Surrogate-model predictions for materials that may not exist (not simulated directly).

Task: estimate the ML-r2SCAN+rVV10 with HSE06 band edges result for the body-centered cubic K (110)/trigonal La2O2S (0001) interface (remark: this method failed a lab check).
Answer: n-type Schottky barrier 0.4 eV

Task: estimate the ML-r2SCAN+rVV10 result for RbCeI5 (C2/c).
Answer: valence-band hole effective mass 2.4 m_0

Q: What does ML-r2SCAN on a learned potential's paths give for N migration by the vacancy mechanism in Ge2SiN4 (R-3) (charge: -3, path: the easiest)?
A: The migration energy is 1.5 eV.

Task: estimate the ML-HSE06 result for the (2-1-13) face of ThAl2VN5 (R3) (from the bulk band edges).
Answer: IP 5.7 eV